Estimates from a network trained on simulations for known or invented materials

Within ML-r²SCAN+rVV10, the (10-11) facet of hexagonal Cs2Na (P6_3/mmc, hexagonal) is found to have a surface energy per unit area of 0.11 J m⁻².
CaAu5 on AlN(000-1) was studied in ML-r²SCAN with HSE06 band edges (remark: this method failed a lab check), where its Schottky barrier to the conduction band equals 2.54 eV.